Estimated by a model fitted to DFT

Task: estimate the ML-r2SCAN result for migration of interstitial gallium in SnO2 (P42/mnm) (rutile, charge +1).
Answer: energy barrier for diffusion (excluding formation) 0.66 eV

Task: estimate the ML-estimated r2SCAN result for interstitial Cr in charge state +3 in CdTe (F-43m) (zinc-blende).
Answer: migration barrier 1.04 eV